Predictions of a model fitted to DFT for known or invented materials

Q: What does ML-r2SCAN+rVV10 give for amorphous In$_{0.64}$Zn$_{0.17}$Hf$_{0.14}$Ga$_{0.05}$O$_{1.485}$ (remark: a learned potential made the glass)?
A: The formation energy is -2.08 eV/atom.

Task: estimate the ML-r2SCAN+rVV10 result for amorphous Mg43Se30Te27 (remark: a learned potential made the glass).
Answer: formation energy -0.94 eV/atom

Task: estimate the ML-r2SCAN+rVV10 result for amorphous Hf$_{0.43}$Mo$_{0.31}$H$_{0.26}$ (ρ = 2.178 g/cm³) (remark: a learned potential made the glass).
Answer: formation energy -0.07 eV/atom

Q: What does ML-r2SCAN+rVV10 give for amorphous Pb49Te43Zr8 oxide (remark: a learned potential made the glass)?
A: The formation energy is -1.45 eV/atom.

Task: estimate the ML-r2SCAN+rVV10 result for amorphous Ge80Ta20 oxynitride with 47% N (remark: a learned potential made the glass).
Answer: formation energy -1.29 eV/atom

Task: estimate the ML-r2SCAN+rVV10 result for amorphous Zr$_{0.64}$Ge$_{0.19}$La$_{0.17}$O$_{1.915}$ (remark: a learned potential made the glass).
Answer: formation energy -3.34 eV/atom

Task: estimate the ML-r2SCAN+rVV10 result for amorphous Sb45P12Se43 (remark: a learned potential made the glass).
Answer: formation energy -0.07 eV/atom

Task: estimate the ML-r2SCAN+rVV10 result for amorphous In$_{0.44}$Mg$_{0.27}$Zr$_{0.15}$B$_{0.14}$O$_{1.44}$ (remark: a learned potential made the glass).
Answer: formation energy -2.47 eV/atom

Q: What does ML-r2SCAN+rVV10 give for amorphous Ti$_{0.9}$Al$_{0.1}$O$_{1.95}$ (remark: a learned potential made the glass)?
A: The formation energy is -3.28 eV/atom.

Task: estimate the ML-r2SCAN+rVV10 result for amorphous Ta$_{0.65}$Te$_{0.35}$O$_{2.325}$ (remark: a learned potential made the glass).
Answer: formation energy -2.41 eV/atom

Task: estimate the ML-r2SCAN+rVV10 result for amorphous Zn64Se23Al13 oxide (remark: a learned potential made the glass).
Answer: formation energy -1.78 eV/atom

Q: What does ML-r2SCAN+rVV10 give for amorphous La51Co49 oxide (remark: a learned potential made the glass)?
A: The formation energy is -2.82 eV/atom.

Q: What does ML-r2SCAN+rVV10 give for amorphous Ge22Si5Te73 (remark: a learned potential made the glass)?
A: The formation energy is 0.07 eV/atom.

Task: estimate the ML-r2SCAN+rVV10 result for amorphous Zr$_{0.67}$Ni$_{0.33}$ (ρ = 1.972 g/cm³) (remark: a learned potential made the glass).
Answer: formation energy -0.12 eV/atom

Task: estimate the ML-r2SCAN+rVV10 result for amorphous Si–C (88 at.% Si and 12 at.% C, ρ = 2.368 g/cm³) (remark: a learned potential made the glass).
Answer: formation energy 0.28 eV/atom

Q: What does ML-r2SCAN+rVV10 give for amorphous La80Zr14Mg6 oxynitride with 36% N (remark: a learned potential made the glass)?
A: The formation energy is -2.79 eV/atom.

Q: What does ML-r2SCAN+rVV10 give for amorphous Nb$_{0.73}$Si$_{0.2}$Hf$_{0.07}$O$_{2.365}$ (remark: a learned potential made the glass)?
A: The formation energy is -2.92 eV/atom.

Task: estimate the ML-r²SCAN result for amorphous Fe$_{0.68}$Al$_{0.17}$Zr$_{0.08}$Ga$_{0.07}$ (remark: a learned potential made the glass).
Answer: formation energy -0.04 eV/atom

Q: What does ML-r2SCAN+rVV10 give for amorphous Ge$_{0.36}$Te$_{0.38}$S$_{0.26}$ (remark: a learned potential made the glass)?
A: The formation energy is -0.07 eV/atom.

Q: What does ML-r2SCAN+rVV10 give for amorphous Si$_{0.42}$Sb$_{0.29}$Te$_{0.29}$ (remark: a learned potential made the glass)?
A: The formation energy is 0.11 eV/atom.

Task: estimate the ML-r2SCAN+rVV10 result for amorphous hafnium lead aluminum lanthanum oxynitride (Pb/(Hf+Pb+Al+La) = 0.32, Al/(Hf+Pb+Al+La) = 0.16, La/(Hf+Pb+Al+La) = 0.12, N/(N+O) = 0.4) (remark: a learned potential made the glass).
Answer: formation energy -2.33 eV/atom

Q: What does ML-r2SCAN+rVV10 give for amorphous Hf$_{0.38}$La$_{0.25}$Zr$_{0.19}$Ta$_{0.18}$O$_{1.965}$ (remark: a learned potential made the glass)?
A: The formation energy is -3.63 eV/atom.

Task: estimate the ML-r2SCAN+rVV10 result for amorphous Sb37Se6Te57 (remark: a learned potential made the glass).
Answer: formation energy 0.00 eV/atom

Q: What does ML-r²SCAN give for amorphous Co$_{0.74}$W$_{0.23}$C$_{0.03}$ (remark: a learned potential made the glass)?
A: The formation energy is 0.26 eV/atom.